Provenance: each value below was estimated by a machine-learned model emulating the named method, and none was calculated or measured. Some random noise has been added.

Here the dopant segregation energy for one Nb atom in an interstitial position placed at the ScPt3-on-Si(001) interface (remark: an idealized interface) is given by ML-estimated r2SCAN as about -2.6 eV.
The ML-estimated r2SCAN prediction for the interface segregation energy (referenced to the dopant inside the semiconductor, negative if the best interface site attracts it) of Sb on a host lattice site at the SiGe(110) face beneath a layer of V5Si3 (remark: an idealized interface) is -0.76 eV.
In the ML-estimated r2SCAN description of the Ni_i defect at the buried interface of PdAs2-covered Si(001) (remark: an idealized interface), the interface segregation energy is -1.4 eV.
For reference, the ML-estimated r2SCAN interfacial dopant segregation energy for an extra Cl atom between lattice sites at an interface site in the amorphous Y2O3/Si(001) stack (remark: an idealized interface; a learned potential made the glass) is about -5.29 eV.
Q: What is the ML-estimated r2SCAN segregation energy (minimum dopant energy over interface sites minus its energy within the semiconductor) for an extra Nb atom between lattice sites at the Ge(001) face beneath a layer of amorphous Ho0.7Si0.3O1.41N0.16 (remark: an idealized interface; a learned potential made the glass)? A: about -7.40 eV.
ML-estimated r2SCAN puts the solute segregation energy (energy with the dopant at its preferred interface site less that with it in the semiconductor) for a single Co interstitial where amorphous TiO2 meets Si(001) (remark: an idealized interface; a learned potential made the glass) at -1.3 eV.
According to ML-estimated r2SCAN, the energy of segregation (dopant at the optimal interface site minus dopant in the semiconductor) for the Cr_i defect in the interfacial region of PdCu3/Si(110) (remark: an idealized interface) equals -1.9 eV.
The interface segregation energy (lowest-energy interface site minus semiconductor bulk site) for a substitutional Be atom at the boundary between SiGe(001) and a film of Pd (remark: an idealized interface), according to ML-estimated r2SCAN, is -1.1 eV.
For the solute segregation energy (energy with the dopant at its preferred interface site less that with it in the semiconductor) for B on a host lattice site at the interface that Ge(001) forms with TaMoN (remark: an idealized interface), the ML-estimated r2SCAN value is about -0.21 eV.
At the ML-estimated r2SCAN level, the minimum segregation energy (interface minus semiconductor interior, at the most favourable site) for Al at an interstitial site at an interface site in the Yb3Ge5/Si(111) stack (remark: an idealized interface) is about -1.6 eV.
We report the ML-estimated r2SCAN segregation energy (minimum dopant energy over interface sites minus its energy within the semiconductor) for the C-on-Si substitution at the boundary between Si(111) and a film of NbGe2 (CrSi2 type) (remark: an idealized interface) as about -0.79 eV.
